Values estimated by a neural network for real and hypothetical materials.

When CoAl (110) bonded to MoC (10−10) (tungsten carbide type) is calculated with ML-r²SCAN+rVV10 (remark: this method failed a lab check), the work of separation is 4.47 J/m².
We ran ML-r²SCAN with HSE06 band edges on Pd2Ga on 4H-SiC (0001) (remark: this method failed a lab check) and found that its electron barrier is 1.49 eV.
We ran ML-r²SCAN+rVV10 on Ag2PoI4 (space group I4/m) and found that its hole mass is 1.80 m_e.
We ran ML-DFT-r2SCAN on crystalline WAlC2 on amorphous HfO2 with 2 O/nm² between them (remark: a learned potential made the glass) and found that its unrelaxed work of separation is 3.20 J/m².
When Mg4Mn9V2O24 (space group P21/c) is calculated with ML-r²SCAN+U, the energy of formation is -2.26 eV/atom.
We ran ML-r²SCAN+rVV10 with HSE06 band edges on the Pb (100)–1L-GaTe interface (remark: this method failed a lab check) and found that its electron barrier is 0.49 eV.
We ran ML-DFT-HSE06 on La2NdAgTa2O9 (space group C2/c) (remark: 4f levels left out) and found that its estimated band gap is 2.31 eV.
When Rb2MnMoO6 (space group Fm-3m) is calculated with ML-DFT-r2SCAN, the energy of formation is -1.93 eV/atom.
When Sr7LaTl7CuBr8O16 (space group P21/m) is calculated with ML-DFT-r2SCAN (remark: without LO-TO splitting), the top optical phonon is 622 cm-1.
We ran ML-r²SCAN+rVV10 on amorphous Te45S28Ge27 (remark: a learned potential made the glass) and found that its density is 4.48 g/cm³.
We ran ML-DFT-r2SCAN on ZrTiGa2Fe4Pt2 (space group P1) and found that its shear modulus is 55 GPa.
When N replacing O in Gd2SbO2 (space group Cmce) is calculated with an ML model of the study of a defect (r²SCAN, against HSE06's band edges) (remark: further charges may be stable), the defect's formation energy in mid-gap, under the growth that favours it is 0.32 eV.
When amorphous Al2O3-SiO2-HfO2 (26 mol% SiO2 and 21.4 mol% HfO2, balance Al2O3) is calculated with ML-r²SCAN+rVV10 (remark: a learned potential made the glass), the formation energy is -3.25 eV/atom.
We ran ML-r²SCAN+rVV10 on cubic Si (111) on a cubic RuS2 (100) substrate, fit 2 (remark: this method failed a lab check) and found that its work of separation is 2.15 J/m².
We ran ML-r²SCAN with HSE06 band edges on F replacing S in SrSc2S4 (space group Pnma) (remark: further charges may be stable) and found that its transition level above valence band (+1/0) is 2.33 eV.
When the junction between Al0.625Ga0.375As and AlAs (substrate: InP(001)) is calculated with ML-HSE06 with spin–orbit coupling (remark: this method failed a lab check), the hole barrier from the first layer into the second is 0.23 eV.
When amorphous Fe94Hf6 oxide is calculated with ML-r²SCAN with HSE06's shift (remark: a learned potential made the glass; this method failed a lab check), the estimated Tauc gap is 3.84 eV.
When amorphous Zr63Y37 is calculated with ML-DFT-r2SCAN (remark: a learned potential made the glass), the density is 5.62 g/cm³.
We ran ML-r²SCAN with HSE06's shift on amorphous B85Si15 oxide (remark: a learned potential made the glass; this method failed a lab check) and found that its estimated Tauc gap is 8.05 eV.
When ScTi6N9 (space group C2/m) is calculated with ML-DFT-r2SCAN, the shear modulus is 143 GPa.
We ran ML-DFT-r2SCAN on Mg on 4H-SiC (000-1) and found that its interface energy is 1.08 J/m².
When SrInIO6 (space group P312) (at T = 300 K) is calculated with ML-DFT-r2SCAN, the isotopically pure lattice thermal conductivity is 5.8 W/(m K).
We ran ML-DFT-r2SCAN on Mg3Ga12Sn (space group P4/mmm) and found that its plasma frequency is 8.35 eV.
We ran ML-DFT-r2SCAN on Sc2Al7Co6Cu4Si (space group Immm) and found that its plasma frequency is 2.89 eV.